# Surrogate-model predictions for materials that may not exist (not first-principles results)

monolayer InSe on Td-MoTe2 by ML-r2SCAN+rVV10 with HSE06 band edges (remark: this method failed a lab check) => electron barrier height 0.7 eV